Estimates, from a fitted model

Columns: ML-estimated Debye temperature θ_D [K]; ML-estimated volume per atom [Å³]; ML-estimated room-temperature thermal conductivity [W/(m K)]; ML-estimated formation enthalpy [eV/at.]; ML-estimated highest optical phonon frequency [cm^-1]
ScH3 = 708 7.72 12 -0.52 1600
RhAgGe = 275 15.41 20 -0.28 260
P6/mmm Nb₀.₆₆Mo₀.₃₄Si₂ = 694 14.15 21 -0.52 420
Ti₂Hf = 286 19.28 18 -0.03 200
Nb2FeCo = 360 14.46 13 -0.14 300
Ti0.872Zr0.208Al0.828Si0.092 = 495 16.90 16 -0.49 440
Mn₆Ru₂₀La₃ = 286 15.74 10 -0.04 290
Sr₂Ag₃PO₆ = 287 15.05 1.3 -2.00 940
Tb₄SiBr₇ = 175 31.0 0.76 -1.90 290
RbYS = 203 33.9 9 -1.41 260
IrGa₅Ho = 321 17.84 29 -0.58 260
InCr₂Dy = 269 19.40 4.8 -0.17 240
KCrS₁.₄Se₀.₆ = 323 21.0 2.3 -1.14 340
Ge₀.₁Sb₀.₉Mn₂ = 252 17.44 3.2 -0.11 250
Bi2Te2Rh3 = 191 22.1 8 -0.33 220
R-3m Ce2Ni3Ge = 235 17.30 6.7 -0.58 250